Output of a DFT surrogate for real and hypothetical materials

ML-RPBE predicts that the (100) surface plane of Y$_{3}$InS (Cmcm, no. 63) has an E$_{ads}$ of OH (RPBE) of -2.56 eV.

ML-RPBE gives the (010) surface of Hf2TiO2 (C2/m) a ΔE_O (RPBE) of -2.75 eV.